Machine-learning estimates, not calculations

Crystal & Space group & Case & Method & Result \\
\hline
zinc-blende GaAs & - & P replacing an As atom beside an Al_Ga substitution & surrogate HSE06 & binding energy with pair and constituents neutral 0.04 eV \\
wurtzite AlN & - & Ni on Al's site next to Sr on Al's site & ML-HSE06 & binding energy (attraction positive) for Ni_Al(0) + Sr_Al(0) → Ni_Al–Sr_Al(0) 0.71 eV \\
monoclinic ZrO2 & - & vacancy of O next to interstitial N & estimated HSE06 & defect-pair binding energy for v_O(+2) + N_i(-2) → v_O–N_i(0) 2.72 eV \\
cubic BN & - & O on N's site next to interstitial Cu & ML-predicted HSE06 & energy lowering upon pairing, O_N(+1) + Cu_i(0) → O_N–Cu_i(+1) 0.8 eV \\
wurtzite GaN & P63mc & nearest-neighbour pair of substitutional Mn on the Ga site and the Zr-on-Ga substitution & estimated HSE06 & complex binding energy for total charge 0 0.61 eV \\
diamond cubic Si & - & one Re atom in place of a host Si atom next to an empty Si lattice site & estimated HSE06 & pair binding energy at total charge +1 2.67 eV \\
monoclinic HfO2 & - & K in place of one Hf atom next to Sr in place of one Hf atom & surrogate HSE06 & binding energy (positive if they attract) (Fermi level at mid-gap) -0.85 eV \\
CaF2 & Fm-3m & P_Ca substitution next to S substituting for F & ML-estimated HSE06 & pair binding energy at total charge -2 1.53 eV \\